{"compound": "La3YbEuSc3O12", "space_group": "Pna21", "system": "N on O's site, in the growth that favours it most", "method": "ML-r2SCAN with HSE06 band edges", "remark": "further charges may be stable", "formation energy with Fermi level at valence band top (charge +2) [eV]": -0.03}